Estimates for ideal, clean interfaces

Formula & Functional & Remark & W$_{sep}$ [J/m²] \\
\hline
α-Pt$_2$Si(101) on a hexagonal Ni$_3$N(0001) substrate & surrogate r2SCAN+rVV10 & - & 3.6 \\
Pm-3m BaMoO3(100) on Fm-3m KF(100) & surrogate r2SCAN+rVV10 & this method failed a lab check: work of separation & 1 \\
Fm-3m LaS(100) on Fm-3m PaN(111) & surrogate r2SCAN+rVV10 & - & 1.7 \\
WC-type MoP(10$\bar{1}$1) on a cubic TaN(100) substrate & surrogate r2SCAN+rVV10 & - & 3.3 \\
I-42d CuInSe2(110) on P21/c As2S3(010) & surrogate r2SCAN+rVV10 & - & 0.3 \\
Cd(0001)/HfSiO$_4$(101) (zircon type) interface & surrogate r2SCAN+rVV10 & this method failed a lab check: a work of adhesion's change between two substrates & 0.8 \\
orthorhombic FeAl$_3$Si$_2$(100) on a marcasite-type CuSe$_2$(101) substrate & surrogate r2SCAN+rVV10 & - & 1.6 \\
cubic TbHg(110) on a rhombohedral NiTiO$_3$(10$\bar{1}$1) substrate & surrogate r2SCAN+rVV10 & this method failed a lab check: work of separation & 2.4 \\
C49 ZrSi$_2$(010) on a trigonal Ge$_2$Sb$_2$Te$_5$(0001) substrate & surrogate r2SCAN+rVV10 & this method failed a lab check: work of separation & 1.7 \\
CsCl-type PrHg(110) on an orthorhombic BaSiN$_2$(010) substrate & surrogate r2SCAN+rVV10 & this method failed a lab check: work of separation & 0.6 \\
Ir(111)/TaSi$_2$(11$\bar{2}$1) (C40 type) interface & surrogate r2SCAN+rVV10 & this method has passed no lab check, and failed one on pairs that react & 5 \\
hexagonal Zr(0001) on a L10 MnPt(101) substrate & surrogate r2SCAN+rVV10 & - & 4.1 \\
L12 VRh$_3$(111) on a hcp Os(0001) substrate & surrogate r2SCAN+rVV10 & - & 6.2 \\
cubic LaPb$_3$(100) on a hexagonal SrAg$_5$(0001) substrate & surrogate r2SCAN+rVV10 & - & 1.5 \\
tetragonal TiAl(101) on a tetragonal Ni$_2$B(101) substrate & surrogate r2SCAN+rVV10 & - & 4.5 \\
fluorite-type NiSi$_2$(110) on a cubic Ca(110) substrate & surrogate r2SCAN+rVV10 & - & 2.8 \\
CuZn(110)/BaO-terminated BaSnO$_3$(001) (cubic perovskite type) interface & surrogate r2SCAN+rVV10 & this method failed a lab check: a work of adhesion's change between two substrates & 0.8 \\
Au(111) on TiC(001) (rock salt structure) & surrogate r2SCAN+rVV10 & this method has passed no lab check, and failed one on pairs that react & 1.8 \\
Pt(111)/V$_2$C(111) (ζ-Fe2N type) interface & surrogate r2SCAN+rVV10 & this method has passed no lab check, and failed one on pairs that react & 4.5 \\
Im-3m Ir3Ge7(110) on Fd-3m LaMg2(110) & surrogate r2SCAN+rVV10 & - & 2.7 \\
P4/mmm Sr2Nb5O9(001) on Pnma FeB(110) & surrogate r2SCAN+rVV10 & - & 1.7 \\
orthorhombic Rb$_2$P$_3$(001) on a tetragonal Sr$_4$P$_2$O(101) substrate & surrogate r2SCAN+rVV10 & - & 0.5 \\
C15 LuIr$_2$(110) on a tetragonal TlAlF$_4$(001) substrate & surrogate r2SCAN+rVV10 & this method failed a lab check: work of separation & 0.8 \\
tetragonal Ti$_3$Ge(110) on a hexagonal WC(11$\bar{2}$0) substrate & surrogate r2SCAN+rVV10 & - & 4.4 \\
hexagonal Zr$_3$Al$_3$C$_5$(0001) on a TiSi2-type RuAl$_2$(111) substrate & surrogate r2SCAN+rVV10 & this method failed a lab check: work of separation & 2.5 \\
Fm-3m LaBi(100) on P4/nmm PrOBr(001) & surrogate r2SCAN+rVV10 & this method failed a lab check: work of separation & 0.3 \\
rock-salt KI(110) on a cubic HfO$_2$(110) substrate & surrogate r2SCAN+rVV10 & - & 0.5 \\
Cd(0001)/MgB-terminated MgB$_2$(10$\bar{1}$4) (aluminium diboride type) interface & surrogate r2SCAN+rVV10 & this method has passed no lab check, and failed one on pairs that react & 1.4 \\
P-31m SrSb2O6(11-20) on P63/mmc Na3Sb(10-10) & surrogate r2SCAN+rVV10 & - & 1.2 \\
I-4 Ni3P(110) on P63/mmc InGaO3(10-10) & surrogate r2SCAN+rVV10 & this method failed a lab check: work of separation & 1.2 \\
I-42m Cu2WS4(001) on Fm-3m SrO(100) & surrogate r2SCAN+rVV10 & - & 0.4 \\
Pm-3m ZrRh3(110) on Pnma Ca3SiO(001) & surrogate r2SCAN+rVV10 & this method failed a lab check: work of separation & 2.5 \\